Surrogate-model predictions

Calculations on P-6m2 WC(11-20) on Fm-3m Ar(111) with ML-estimated r2SCAN+rVV10 (remark: this method failed a lab check: work of separation) yield a work of separation of 0.15 J/m².
Calculations on LaCuOSe(100) covered by LiAlSi(110) with ML-estimated r2SCAN+rVV10 yield a work of separation of 1.13 J/m².
Calculations on TiB(210) covered by ZrRu(110) with ML-estimated r2SCAN+rVV10 yield a work of separation of 3.91 J/m².
With ML-estimated r2SCAN+rVV10, we obtain for TaMoN(001) covered by Ti3AlC(111) a work of separation of 2.85 J/m².
With ML-estimated r2SCAN+rVV10, we obtain for PdAs2(111) covered by SrGa4(101) a work of separation of 2.04 J/m².
With ML-estimated r2SCAN+rVV10, we obtain for K3AuO(110) covered by YPd3(100) (remark: this method failed a lab check: work of separation) a work of separation of 0.94 J/m².
Calculations on YAlO3(110) covered by BaAu2O4(110) with ML-estimated r2SCAN+rVV10 yield a work of separation of 1.56 J/m².
Calculations on YPd3(111) covered by LaPt2(111) with ML-estimated r2SCAN+rVV10 yield a work of separation of 3.2 J/m².
With ML-estimated r2SCAN+rVV10, we obtain for Sn(101) covered by Hf2S(0001) a work of separation of 3.26 J/m².
With ML-estimated r2SCAN+rVV10, we obtain for cubic GeTe(100) covered by V8N(110) (remark: this method failed a lab check: work of separation) a work of separation of 3.46 J/m².
Calculations on the interface between Y(0001) and TiN(001) with ML-estimated r2SCAN+rVV10 (remark: this method has passed no lab check, and failed one on pairs that react) yield a work of separation of 2.22 J/m².
Calculations on I41md TaAs(001) on Fm-3m Rb2Se(111) with ML-estimated r2SCAN+rVV10 (remark: this method failed a lab check: work of separation) yield a work of separation of 0.64 J/m².
Calculations on P63/mmc Mg(10-11) on Pnma CaSnO3(001) with ML-estimated r2SCAN+rVV10 (remark: this method failed a lab check: work of separation) yield a work of separation of 3.06 J/m².
With ML-estimated r2SCAN+rVV10, we obtain for P42/mnm MoO2(100) on R-3m RbNdS2(0001) (remark: this method failed a lab check: work of separation) a work of separation of 0.38 J/m².
Calculations on P63/mcm Hf5Ge3(10-10) on I41/amd MoB(001) with ML-estimated r2SCAN+rVV10 yield a work of separation of 4.53 J/m².
Calculations on Immm Nb3B4(001) on Fm-3m Rh(111) with ML-estimated r2SCAN+rVV10 yield a work of separation of 5.31 J/m².
With ML-estimated r2SCAN+rVV10, we obtain for ScPt3(110) covered by NbAu2(10-10) a work of separation of 4.89 J/m².
Calculations on CoAl2O4(110) covered by CuBr(110) with ML-estimated r2SCAN+rVV10 yield a work of separation of 0.87 J/m².
Calculations on PdHg(101) covered by Nb3B2(100) with ML-estimated r2SCAN+rVV10 yield a work of separation of 2.93 J/m².
With ML-estimated r2SCAN+rVV10, we obtain for Bi2Ir2O7(111) covered by HgIn(10-14) a work of separation of 1.55 J/m².
With ML-estimated r2SCAN+rVV10, we obtain for InGaSb2(100) [zincblende (110)] covered by SrMnO3(110) a work of separation of 1.03 J/m².
Calculations on Zr2Ni(110) covered by TaB2(0001) with ML-estimated r2SCAN+rVV10 yield a work of separation of 6.13 J/m².
With ML-estimated r2SCAN+rVV10, we obtain for Pa-3 RuSe2(100) on P-4m2 AlInAs2(100) [zincblende (110)] a work of separation of 1.15 J/m².
With ML-estimated r2SCAN+rVV10, we obtain for the interface between CuAu(101) and Ni2B(101) (remark: this method has passed no lab check, and failed one on pairs that react) a work of separation of 3.27 J/m².